cubic K₂Se(110)/cubic GaAs(100) heterojunction, lattice match 2
functional: ML-r2SCAN+rVV10 with HSE06 band edges
VBO (K₂Se − GaAs): -1.35 eV

amorphous Al₀.₅₇In₀.₄₃Ox
functional: ML-r2SCAN+rVV10
remark: a learned potential made the glass
energy of formation ΔE_f: -2.58 eV per atom

RbKSi6As6 (Ibam), Si and Rb on each other's sites, charge: 0
functional: ML-DFT-r2SCAN
defect formation energy E_form of a closely spaced antisite pair: 3.64 eV

Ba₄In₃ (P-62c)
functional: ML-r2SCAN+rVV10
incompressibility: 21.0 GPa

amorphous K₀.₉Zr₀.₁O₀.₆₅
functional: ML-r2SCAN+rVV10
remark: a learned potential made the glass
Young's modulus of elasticity: 25.8 GPa

Tl3AsS3 (R3m)
functional: ML-r2SCAN+rVV10
remark: without LO-TO splitting
highest phonon wavenumber at q = 0 (without LO–TO splitting): 349 cm⁻¹

Hf2B (Cmcm)
functional: ML-DFT-r2SCAN
electrical resistivity at 300 K: 45.0 uOhm cm

Ba₀.₅Ca₀.₅Zr₀.₅Hf₀.₅O₃/BaTiO₃ heterojunction, pseudomorphic on KTaO₃(001)
functional: an ML model of a dielectric-dependent hybrid with spin–orbit coupling
remark: this method failed a lab check
CBO (BaTiO₃ − Ba₀.₅Ca₀.₅Zr₀.₅Hf₀.₅O₃): -1.85 eV

AlAs₁₋ₓSbₓ (x = 0.625)/ZnSe₁₋ₓTeₓ (x = 0.875) heterojunction, pseudomorphic on InAs(110)
functional: ML-HSE06 with spin–orbit coupling
remark: this method failed a lab check
CBO (ZnSe₀.₁₂₅Te₀.₈₇₅ − AlAs₀.₃₇₅Sb₀.₆₂₅): 0.00 eV

Sr3Al6Mo4S6O18 (P-1)
functional: ML-r2SCANh
remark: without LO-TO splitting
highest phonon wavenumber at q = 0 (without LO–TO splitting): 1019 cm⁻¹

MgIrF₆ (Fddd)
functional: ML-r2SCAN+U
formation energy: -2.49 eV per atom

amorphous Fe64Sr26B10
functional: ML-DFT-r2SCAN
remark: a learned potential made the glass
gravimetric density: 5.09 g cm⁻³

amorphous C59H26Si15 at 2.151 g/cm³
functional: ML-r2SCAN+rVV10
remark: a learned potential made the glass
energy of formation ΔE_f: 0.29 eV per atom

Zr₆OTa₂(1 2 0) surface (Pnnm)
functional: ML-DFT-r2SCAN
γ_surf: 1.96 J/m2

AlAs0.8125P0.1875/In0.25Al0.25Ga0.5As0.4375Sb0.5625 on InP(001)
functional: ML-HSE06 with spin–orbit coupling
remark: this method failed a lab check
VBO (AlAs₀.₈₁₂₅P₀.₁₈₇₅ − In₀.₂₅Al₀.₂₅Ga₀.₅As₀.₄₃₇₅Sb₀.₅₆₂₅): -0.90 eV

amorphous Sn₀.₆₈Si₀.₃₂Ox
functional: ML-r2SCAN+rVV10
remark: a learned potential made the glass
energy of formation ΔE_f: -2.07 eV per atom

rhombohedral NaInSe₂(10-14)/rhombohedral LaCuO₂(01-12) heterojunction
functional: ML-r2SCAN+rVV10 with HSE06 band edges
VBO (NaInSe₂ − LaCuO₂): 0.34 eV

amorphous Al69La16Ta9Hf6 oxide
functional: ML-r2SCAN+rVV10
remark: a learned potential made the glass
Young's modulus of elasticity: 126 GPa

Si₂Se₃ (Cmcm)
functional: ML-HSE06 with spin-orbit coupling where it matters, over all directions
effective mass of electrons: 0.54 m0

RhSbS(1 1 0) surface (P2₁3)
functional: ML-r2SCAN+rVV10
γ_surf: 1.62 J/m2

Th₃Rh₂Si₄ (C2/m), neutral Th vacancy, Th-rich limit
functional: ML-DFT-r2SCAN
defect formation enthalpy ΔH_f: 4.32 eV

Ta host with Y solute at T = 900 K
functional: ML-DFT-r2SCAN
free energy of solute segregation to grain boundaries: -0.92 eV

amorphous Ge28As6Se47S19
functional: ML-r2SCAN+rVV10
remark: a learned potential made the glass
Young's modulus of elasticity: 15.4 GPa

Hf₃RhSi₃ (Cmcm)
functional: ML-DFT-r2SCAN
predicted band gap: 0.00 eV